# Surrogate-model predictions (not simulated directly)

MoFe4 [I4/mmm], (110) surface by an ML model of the study of adsorption in HSE06+D4 (starting from r2SCAN's structures) => H adsorption energy (HSE06+D4) -0.95 eV
Te₃F₈(010) slab [P2₁/c, No. 14], from the bulk band edges by ML-HSE06 => IP 7.71 eV
Co14NiGe [Amm2] by ML-r²SCAN (remark: without LO-TO splitting) => highest-frequency Γ mode without LO–TO splitting 311 1/cm
CH8N10 [P-1] by ML-HSE06 => predicted band-gap energy 5.61 eV